Calculated results with some random noise added

We ran approximate HSE06 hybrid DFT on F on C's site in 4H-SiC in P63mc and found that its (+3/+1) defect level above the top of the valence band is 0.81 eV.
When a Ti-for-W substitution in tungstenite (WS2) in P63/mmc, no. 194 is calculated with approximate HSE06 hybrid DFT, the (0/-1) defect level above the top of the valence band is 0.33 eV.
When a Zr-for-Si substitution in β-Si3N4 in P63/m, no. 176 is calculated with approximate HSE06 hybrid DFT, the (0/-1) defect level above the top of the valence band is 5.12 eV.
We ran approximate HSE06 hybrid DFT on Al on Si's site next to F on O's site in ZrSiO4 in I41/amd and found that its (0/-1) defect level above the top of the valence band is 6.31 eV.